Values estimated by a neural network (not calculations).

ML-r2SCAN+rVV10 run on orthorhombic K2Mn3Te4(001) surface (Fddd, no. 70) finished: VBM depth below vacuum = 4.00 eV
ML-r2SCAN+rVV10 run on tetragonal CrI2Cl(110) surface (I4/m, no. 87) finished: VBM depth below vacuum = 6.32 eV
ML-DFT-r2SCAN run on CsGa8As7Te2 (P-4m2), (001) surface finished: VBM depth below vacuum = 1.42 eV
ML-DFT-r2SCAN run on KLaVO4 (P4/nmm), (101) surface finished: VBM depth below vacuum = 2.21 eV
ML-r2SCAN+rVV10 run on trigonal CaMg2Sb2(01-11) surface (P-3m1, no. 164) finished: VBM depth below vacuum = 4.09 eV
ML-DFT-r2SCAN run on trigonal CaMg2N2(0001) surface (P-3m1, no. 164) finished: VBM depth below vacuum = 3.17 eV
ML-DFT-r2SCAN run on orthorhombic BaSn2O3(101) surface (Pmna, no. 53) finished: VBM depth below vacuum = 4.23 eV
ML-r2SCAN+rVV10 run on BaAgCuSe2 (Pnma), (120) surface finished: VBM depth below vacuum = 4.10 eV
ML-r2SCAN+rVV10 run on orthorhombic Ba3GaAs3(101) surface (Pnma, no. 62) finished: VBM depth below vacuum = 2.43 eV
ML-DFT-r2SCAN run on triclinic Ca2MgSiPtN4(100) surface (P-1, no. 2) finished: VBM depth below vacuum = 3.21 eV
ML-DFT-r2SCAN run on rhombohedral CdInAsS(11-20) surface (R3m, no. 160) finished: VBM depth below vacuum = 5.47 eV
ML-DFT-r2SCAN run on rhombohedral MnAt(0001) surface (R-3m, no. 166) finished: VBM depth below vacuum = 5.07 eV
ML-r2SCAN+rVV10 run on triclinic C13H16N2O4(120) surface (P-1, no. 2) finished: VBM depth below vacuum = 5.44 eV
ML-DFT-r2SCAN run on monoclinic HfGa3N4(010) surface (Cm, no. 8) finished: VBM depth below vacuum = 4.22 eV
ML-DFT-r2SCAN run on Zn4PS2Br (I-4), (110) surface finished: VBM depth below vacuum = 6.05 eV
ML-r2SCAN+rVV10 run on YSc11N12 (I-4c2), (001) surface finished: VBM depth below vacuum = 3.62 eV
ML-r2SCAN+rVV10 run on In2SnSe4 (P-42m), (001) surface finished: VBM depth below vacuum = 5.17 eV
ML-r2SCAN+rVV10 run on orthorhombic InPS(210) surface (Pnma, no. 62) finished: VBM depth below vacuum = 5.59 eV
ML-r2SCAN+rVV10 run on orthorhombic Mg2CdZn2S5(110) surface (Cmc2_1, no. 36) finished: VBM depth below vacuum = 6.65 eV
ML-DFT-r2SCAN run on trigonal NaZr2N3(0001) surface (P-3m1, no. 164) finished: VBM depth below vacuum = 1.54 eV
ML-r2SCAN+rVV10 run on ZnAl2O4 (Fd-3m), (100) surface finished: VBM depth below vacuum = 6.16 eV
ML-DFT-r2SCAN run on α-PbO2-type ZnF2(110) surface finished: VBM depth below vacuum = 8.41 eV
ML-DFT-r2SCAN run on KRb2ScB2S6 (Cc), (221) surface finished: VBM depth below vacuum = 4.59 eV
ML-DFT-r2SCAN run on orthorhombic La2ThSi6CN10(010) surface (Cmm2, no. 35) finished: VBM depth below vacuum = 4.01 eV
ML-DFT-r2SCAN run on monoclinic CsTlAgPt2S5(100) surface (P2_1/c, no. 14) finished: VBM depth below vacuum = 3.93 eV
ML-r2SCAN+rVV10 run on ferroelectric perovskite CdTiO3(010) surface (Pna2_1, no. 33) finished: VBM depth below vacuum = 6.79 eV
ML-r2SCAN+rVV10 run on orthorhombic Sc3GaO6(001) surface (Pnma, no. 62) finished: VBM depth below vacuum = 6.70 eV
ML-DFT-r2SCAN run on CaMgF4 (I41/a), (112) surface finished: VBM depth below vacuum = 8.72 eV
ML-DFT-r2SCAN run on monoclinic Cs3Tl(BF4)4(001) surface (P2_1/m, no. 11) finished: VBM depth below vacuum = 8.07 eV
ML-DFT-r2SCAN run on tetragonal Ra2PbO4(001) surface (I4/mmm, no. 139) finished: VBM depth below vacuum = 3.84 eV
ML-r2SCAN+rVV10 run on monoclinic GaRhSe3(001) surface (P2_1/m, no. 11) finished: VBM depth below vacuum = 5.57 eV
ML-DFT-r2SCAN run on Mn2CrO5 (P2/c), (100) surface finished: VBM depth below vacuum = 5.11 eV